Pd(111) on Si3N4(0001) (α-silicon nitride structure) | ML-r2SCAN+rVV10 with HSE06 band edges | barrier height Φ$_{Bn}$: 4.38 eV
V(110) on a PbWO$_{4}$(001) substrate | ML-r2SCAN+rVV10 with HSE06 band edges | barrier height Φ$_{Bn}$: 1.18 eV
Cu(001) on a MgO(110) substrate | ML-r2SCAN+rVV10 with HSE06 band edges | barrier height Φ$_{Bn}$: 3.09 eV
Ru(0001) on BeAl2O4(101) (olivine structure) | ML-r2SCAN+rVV10 with HSE06 band edges | barrier height Φ$_{Bn}$: 4.71 eV
Be(0001) on a PbO(001) substrate | ML-r2SCAN+rVV10 with HSE06 band edges | barrier height Φ$_{Bn}$: 1.75 eV
TiN(001) on an YPO$_{4}$(100) substrate | ML-r2SCAN+rVV10 with HSE06 band edges | barrier height Φ$_{Bn}$: 2.50 eV
W(110) on a ScPO$_{4}$(100) substrate | ML-r2SCAN+rVV10 with HSE06 band edges | barrier height Φ$_{Bn}$: 2.06 eV
Cu(111) on ZrO2(101) (tetragonal zirconia structure) | ML-r2SCAN+rVV10 with HSE06 band edges | barrier height Φ$_{Bn}$: 1.67 eV
Ca(111) on Si2N2O(110) (sinoite structure) | ML-r2SCAN+rVV10 with HSE06 band edges | barrier height Φ$_{Bn}$: 3.05 eV
TiN(001) on a LiGaO$_{2}$(100) substrate | ML-r2SCAN+rVV10 with HSE06 band edges | barrier height Φ$_{Bn}$: 1.07 eV
In(101) on CaMoO4(001) (scheelite structure) | ML-r2SCAN+rVV10 with HSE06 band edges | barrier height Φ$_{Bn}$: 0.46 eV
Y(0001) on a LiTaO$_{3}$(11$\bar{2}$0) substrate | ML-r2SCAN+rVV10 with HSE06 band edges | barrier height Φ$_{Bn}$: 0.74 eV
W(110) on WO3(−101) (monoclinic tungsten trioxide structure) | ML-r2SCAN+rVV10 with HSE06 band edges | barrier height Φ$_{Bn}$: -0.09 eV
AgMg(110) on AlF3(11−20) (rhombohedral trifluoride structure) | ML-r2SCAN+rVV10 with HSE06 band edges | barrier height Φ$_{Bn}$: 1.82 eV
Rh(111) on an YTaO$_{4}$($\bar{1}$11) substrate | ML-r2SCAN+rVV10 with HSE06 band edges | barrier height Φ$_{Bn}$: 2.27 eV
Ir(001) on YVO4(110) (zircon structure) | ML-r2SCAN+rVV10 with HSE06 band edges | barrier height Φ$_{Bn}$: 0.75 eV